## K2RbFe(CO)6 (P21/c)
ML-DFT (r2SCAN) results
bulk modulus: 19 GPa

## Pt2Cr4Si3 (P-3m1, trigonal)
ML-DFT-PBEsol results
bulk modulus: 229 GPa

## Sr2CuO2Cl (R-3m, rhombohedral)
ML-DFT (r2SCAN) results
bulk modulus: 57 GPa

## Ta3Nb3Ir2 (R32, rhombohedral)
ML-DFT (r2SCAN) results
bulk modulus: 247 GPa

## V3Ni20B6 (Fm-3m, cubic)
ML-DFT (r2SCAN) results
bulk modulus: 253 GPa

## Cu3PSe2S2 (Fmm2, orthorhombic)
ML-DFT (r2SCAN) results
bulk modulus: 78 GPa

## Ba2La5Mg3Ga (Cmmm, orthorhombic)
ML-DFT-PBEsol results
bulk modulus: 26 GPa

## LiH9N5O2 (P2_1/c, monoclinic)
ML-r2SCAN+rVV10 results
bulk modulus: 26 GPa

## Sr2Ta4Ga9C12 (P2/m, monoclinic)
ML-DFT (r2SCAN) results
bulk modulus: 150 GPa

## SbNi4Ga2 (I4/mcm)
ML-DFT (r2SCAN) results
bulk modulus: 149 GPa

## Zr9Ti2Zn12Pb4 (P6/mmm, hexagonal)
ML-DFT (r2SCAN) results
bulk modulus: 106 GPa

## Sr4Sn11PaO16 (P1, triclinic)
ML-DFT (r2SCAN) results
bulk modulus: 32 GPa

## C10H9V2N3O8 (P-1, triclinic)
ML-r2SCAN+rVV10 results
bulk modulus: 24 GPa

## Y3InSbClO4 (Cm, monoclinic)
ML-DFT (r2SCAN) results
bulk modulus: 71 GPa

## Hf2ZnGeIr2Rh2 (F-43m, cubic)
ML-DFT (r2SCAN) results
bulk modulus: 210 GPa

## Ba3Nb10Cd3N2O28 (Cmcm)
ML-DFT (r2SCAN) results
bulk modulus: 149 GPa

## MgMn3FeAg2Sn5 (C2)
ML-DFT (r2SCAN) results
bulk modulus: 69 GPa

## Mg5RhIn4 (P4/mmm, tetragonal)
ML-DFT (r2SCAN) results
bulk modulus: 54 GPa

## Sc2Rh4GaAl (R-3m, rhombohedral)
ML-DFT (r2SCAN) results
bulk modulus: 183 GPa

## Ba4FePaO8 (Cmmm)
ML-DFT-PBEsol results
bulk modulus: 101 GPa

## CeMn2Al10 (Cmcm, orthorhombic)
ML-DFT (r2SCAN) results
bulk modulus: 85 GPa

## Hf3Ta5C6N3 (P-31m, trigonal)
ML-DFT (r2SCAN) results
bulk modulus: 304 GPa

## KLu2MnS2O4 (P1, triclinic)
ML-r2SCAN+rVV10 results
bulk modulus: 54 GPa

## C40H24F4Rh2O8Ru2 (P-1, triclinic)
ML-r2SCAN+rVV10 results
bulk modulus: 14 GPa